Machine-learning estimates, not calculations

At the surrogate HSE06 level, a complex of Se at a site normally held by C and Ag substituting for C at nearest-neighbour separation in 4H-SiC shows a pair binding energy (Ag_C(+1) + Se_C(+2) → Ag_C–Se_C(+3)) of -0.31 eV.